Machine-learning estimates, not calculations

P-6m2 GaSe(0001) covered by Fm-3m ScAs(100) by ML-estimated r2SCAN+rVV10 (remark: this method failed a lab check: work of separation) → interfacial work of separation 0.27 J/m2
Fm-3m Ir<sub>2</sub>P(111) covered by Im-3m Fe(111) by ML-estimated r2SCAN+rVV10 → interfacial work of separation 5.03 J/m2
P4<sub>2</sub>/mnm SnO<sub>2</sub>(100) covered by Pm-3m HfRu(100) by ML-estimated r2SCAN+rVV10 (remark: this method failed a lab check: work of separation) → interfacial work of separation 4.98 J/m2
Fd-3m LaNi2(111) on P6/mmm SrPd5(11-21) by ML-estimated r2SCAN+rVV10 → interfacial work of separation 3 J/m2
Pnma LaBO<sub>3</sub>(011) covered by P4/mmm NbIr(101) by ML-estimated r2SCAN+rVV10 (remark: this method failed a lab check: work of separation) → interfacial work of separation 1.82 J/m2
Pnma CaH<sub>2</sub>(011) covered by P-4m2 AlGaAs<sub>2</sub>(100) [zincblende (110)] by ML-estimated r2SCAN+rVV10 → interfacial work of separation 1.45 J/m2
P6<sub>3</sub>/mmc WB<sub>2</sub>(0001) covered by I4/mcm Zr<sub>2</sub>Si(101) by ML-estimated r2SCAN+rVV10 → interfacial work of separation 4.24 J/m2
R-3c AlF<sub>3</sub>(01-12) covered by Pm-3m MgAu(110) by ML-estimated r2SCAN+rVV10 (remark: this method failed a lab check: work of separation) → interfacial work of separation 0.72 J/m2